Surrogate-model predictions

Task: estimate the ML-estimated r²SCAN+rVV10 result for TaN(10-10) (P-6m2)/Mo(110) (Im-3m).
Answer: ideal work of separation 3.6 J/m²

Task: estimate the ML-estimated r²SCAN+rVV10 result for SrSn2As2(0001) (R-3m)/TiSi(001) (Pnma).
Answer: ideal work of separation 1.1 J/m²

Q: What does ML-estimated r²SCAN+rVV10 give for Pt2Si(112) (I4/mmm)/SrZnF4(001) (I41/a) (remark: this method failed a lab check: work of separation)?
A: The ideal work of separation is 0.5 J/m².

Q: What does ML-estimated r²SCAN+rVV10 give for SiO2(01-11) (P3221)/AlF3(11-20) (R-3c)?
A: The ideal work of separation is 1.8 J/m².

Task: estimate the ML-estimated r²SCAN+rVV10 result for HfRu(100) (Pm-3m)/GdNbO4(110) (C2/c) (remark: this method failed a lab check: work of separation).
Answer: ideal work of separation 2.2 J/m²

Task: estimate the ML-estimated r²SCAN+rVV10 result for NbSb2(001) (C2/m)/LaPt2(100) (Fd-3m).
Answer: ideal work of separation 2.7 J/m²

Q: What does ML-estimated r²SCAN+rVV10 give for RuAl(110) (Pm-3m)/Pa(101) (I4/mmm)?
A: The ideal work of separation is 4.8 J/m².

Q: What does ML-estimated r²SCAN+rVV10 give for TiAlN2(110) (P4/mmm) [rock salt (100)]/InAs(100) (F-43m) (remark: this method failed a lab check: work of separation)?
A: The ideal work of separation is 1.3 J/m².

Task: estimate the ML-estimated r²SCAN+rVV10 result for AlF3(01-12) (R-3c)/Ca2Si(001) (Pnma).
Answer: ideal work of separation 0.8 J/m²

Task: estimate the ML-estimated r²SCAN+rVV10 result for PdAs2(100) (Pa-3)/TaN(10-10) (P-6m2).
Answer: ideal work of separation 1 J/m²

Q: What does ML-estimated r²SCAN+rVV10 give for NdCd(110) (Pm-3m)/Zr5Te4(100) (I4/m)?
A: The ideal work of separation is 1.3 J/m².

Q: What does ML-estimated r²SCAN+rVV10 give for CaPtF6(01-12) (R-3)/WSe2(0001) (P63/mmc)?
A: The ideal work of separation is 0.2 J/m².

Task: estimate the ML-estimated r²SCAN+rVV10 result for TiTe2(0001) (P-3m1)/RbTmS2(0001) (R-3m) (remark: this method failed a lab check: work of separation).
Answer: ideal work of separation 0.3 J/m²

Q: What does ML-estimated r²SCAN+rVV10 give for Ta2C(0001) (P-3m1)/YMg(100) (Pm-3m)?
A: The ideal work of separation is 2.9 J/m².

Task: estimate the ML-estimated r²SCAN+rVV10 result for Mo2GaC(10-10) (P63/mmc)/OsAl2(001) (I4/mmm) (remark: this method failed a lab check: work of separation).
Answer: ideal work of separation 2.9 J/m²

Q: What does ML-estimated r²SCAN+rVV10 give for NbGe2(0001) (P6222)/Ho(10-11) (P63/mmc)?
A: The ideal work of separation is 3.1 J/m².